Rough figures, taken from calculations and perturbed at random.

[approximate r2SCAN+rVV10 with HSE06 band edges] The hole barrier for an ErAs(100)/AlAs(100) Schottky contact (remark: this method failed a lab check: a barrier's change between two metals on one substrate; 4f levels left out) is about 0.64 eV.
Result for a Hf2Ge(112)/Ta2O5(100) Schottky contact (remark: this method failed a lab check: a barrier's change between two metals on one substrate), approximate r2SCAN+rVV10 with HSE06 band edges level, hole barrier: about 4.31 eV.
The predicted hole barrier for a Sb(0001)/Cu2HgGeS4(110) Schottky contact (remark: this method failed a lab check: a barrier's change between two metals on one substrate), using approximate r2SCAN+rVV10 with HSE06 band edges, is 0.2 eV.
In the approximate r2SCAN with HSE06 band edges description of the Si(110)/VGe2 interface, the hole barrier is 0.81 eV.
The short answer is that the approximate r2SCAN+rVV10 with HSE06 band edges hole barrier for monolayer BiOCl on NbN(100) (remark: this method failed a lab check: a barrier's change between two contacts, against spectra) is 4.8 eV.
The hole barrier for a TaTe2(20-1)/WSe2(0001) Schottky contact (remark: this method failed a lab check: a barrier's change between two metals on one substrate), according to approximate r2SCAN+rVV10 with HSE06 band edges, is about 0.35 eV.
Our approximate r2SCAN with hybrid band edges estimate of the hole barrier for Sr0.9Hf0.1O1.1 on a Si substrate (remark: a learned potential made the glass; this method failed its lab check) is about 2.1 eV.
Approximate r2SCAN with hybrid band edges | Ti0.9Y0.1O1.19N0.51 on a SiGe3 substrate (remark: a learned potential made the glass; this method failed its lab check) | hole barrier | 1.92 eV
If you need the hole barrier for a HfN(100)/ZnSb(010) Schottky contact (remark: this method failed a lab check: a barrier's change between two metals on one substrate), approximate r2SCAN+rVV10 with HSE06 band edges gives about 0.31 eV.
Modelling largely disordered Tl on amorphous ZrO2 with 7 O/nm² between them (remark: a learned potential made the glass; doubtful) with approximate r2SCAN with HSE06 band edges, one finds that the hole barrier is about 2.23 eV.
Evaluating the hole barrier for Ti0.9P0.1O2.05 on a GaN substrate (remark: a learned potential made the glass) with approximate r2SCAN with hybrid band edges gives about 1.4 eV.
The approximate r2SCAN+rVV10 with HSE06 band edges data give the hole barrier for a Zr(10-10)/Cu2CdSiS4(110) Schottky contact (remark: this method failed a lab check: a barrier's change between two metals on one substrate) as about 1.59 eV.
Modelling a HfC(100)/BeS(100) Schottky contact (remark: this method failed a lab check: a barrier's change between two metals on one substrate) with approximate r2SCAN+rVV10 with HSE06 band edges, one finds that the hole barrier is about 1.56 eV.
This section concerns a V2B3(010)/FeAs2(101) Schottky contact (remark: this method failed a lab check: a barrier's change between two metals on one substrate), whose hole barrier in approximate r2SCAN+rVV10 with HSE06 band edges is 0.21 eV.
[approximate r2SCAN with HSE06 band edges] The hole barrier for the BAs(110)/VN interface (remark: this method failed a lab check: a barrier's change between two contacts on one III–V crystal; this method failed a lab check: a barrier's change between two nitrides or other such compounds on Si or Ge) is 0.29 eV.
Here the hole barrier for crystalline NbZrN2 on ZrO2, with 7 interfacial O atoms per nm² (remark: a learned potential made the glass; doubtful) is given by approximate r2SCAN with HSE06 band edges as about 3.42 eV.
Approximate r2SCAN+rVV10 with HSE06 band edges hole barrier for I41/amd Sn(100) on F-43m CdTe(110) (remark: this method failed a lab check: a barrier's change between two metals on one substrate): 0.75 eV.
